The following values are all machine-learning estimates of the named functional's results, rather than calculations or measurements. Some random noise has been added.

The ML-r2SCAN result for the relaxed work of separation (cost per unit area of detaching the film, with the impurity on the more favourable face) of the Cr(110)/LaOBr(001) (matlockite structure) interface after the addition of H at 10.7 atoms per nm² (remark: not checked against measurements) is 0.11 J/m2.
For reference, the ML-r2SCAN+rVV10 impurity-modified work of separation for Na(110) in contact with baddeleyite-type ZrO2(111) across an interface containing Mg at a coverage of 1.75 ML (remark: this method failed a lab check: a work of adhesion's change between two substrates) is about 0.9 J/m2.
Result for MoN(0001) (δ-MoN structure) covered first with 7.0 Ti atoms per square nanometre and then with Os(0001) (remark: this method has passed no lab check, and failed one on pairs that react), ML-r2SCAN+rVV10 level, relaxed separation work: 4.4 J/m².
For Ga(010) deposited over 1.36 ML of F on MgF2(100) (rutile structure) (remark: this method failed a lab check: a work of adhesion's change between two substrates), we find the ML-r2SCAN+rVV10 relaxed separation work (lower of the values for leaving the impurity on the film or on the substrate) to be 0.78 J/m².
[ML-r2SCAN+rVV10] The relaxed separation energy per unit area for the Ca(111)/Ti-ended Ti2AlC(0001) (211 MAX structure) interface with 1.2e15 atoms/cm² of C (remark: this method has passed no lab check, and failed one on pairs that react) is 3.2 J/m².
Based on ML-r2SCAN+rVV10, the film-substrate work of separation (including relaxation, with the impurity remaining on the surface where it is more stable) for the W(110)/HfC(001) (rock salt structure) junction incorporating C at 10.5 atoms per nm² (remark: this method has passed no lab check, and failed one on pairs that react) is estimated at 3.0 J/m2.
For Pt(111)/SrMoO4(001) (scheelite structure) with H at a dose of 1.4e15 cm^-2 between film and substrate (remark: this method failed a lab check: a work of adhesion's change between two substrates), the relaxed separation work (lower of the values for leaving the impurity on the film or on the substrate) at the ML-r2SCAN+rVV10 level of theory is about 0.4 J/m2.
If you need the relaxed work of separation for the Au(111)/Nb2O5(111) (B-type pentoxide structure) boundary decorated with 8.9e14 atoms/cm² of B (remark: this method failed a lab check: a work of adhesion's change between two substrates), ML-r2SCAN+rVV10 gives 1.45 J/m2.
Using ML-r2SCAN, we find that the relaxed separation work (lower of the values for leaving the impurity on the film or on the substrate) for the Ru(0001)/Sr-ended orthorhombic perovskite-type SrSnO3(010) boundary decorated with an amount of S equivalent to 0.40 ML (remark: not checked against measurements) is 0.36 J/m².
The ML-r2SCAN relaxed work of separation (cost per unit area of detaching the film, with the impurity on the more favourable face) for anti-CdI2-type Ta2C(01-12) coated with NiAl(110), with 8.8e14 Mn atoms per square centimetre at the boundary (remark: not checked against measurements) is 3.1 J/m2.
ML-r2SCAN+rVV10 | cubic perovskite-type SrMoO3(110) covered first with 10.8 atoms of Cr per square nanometre and then with In(101) (remark: this method has passed no lab check, and failed one on pairs that react) | relaxed film-substrate work of separation | 2.42 J/m²
The ML-r2SCAN+rVV10 result for the separation energy per unit area (after relaxation, impurity kept on the side that minimizes the energy) of the Cu(111)/rutile-type TiO2(110) boundary decorated with S at an areal density of 2.6 nm^-2 (remark: this method failed a lab check: a work of adhesion's change between two substrates) is 0.91 J/m2.
Checked the ML-r2SCAN+rVV10 interfacial work of separation for the Ir(111)/spinel-type ZnAl2O4(001) interface with N impurities at 9.2e14 cm⁻² (remark: this method failed a lab check: a work of adhesion's change between two substrates) and got 0.7 J/m².
Entry for HfSiO4(100) (zircon structure) coated with Au(001), with 8.9e14 atoms/cm² of B at the boundary (remark: not checked against measurements): ML-r2SCAN relaxed separation work (lower of the values for leaving the impurity on the film or on the substrate) = 0.7 J/m².
The short answer is that the ML-r2SCAN work of separation for the Ag(111)-on-SrO-ended cubic perovskite-type SrTiO3(001) interface carrying F at 3/4 monolayer coverage (remark: not checked against measurements) is 1.24 J/m².
